Machine-learning estimates for possibly hypothetical materials:

ML-DFT (r2SCAN) gives V9Mn8Fe2 in Pmmm a Drude plasma energy ħΩ_p of 3.85 eV.
ML-DFT (r2SCAN) predicts that PdRhSb in F-43m has a Drude plasma energy ħΩ_p of 5.62 eV.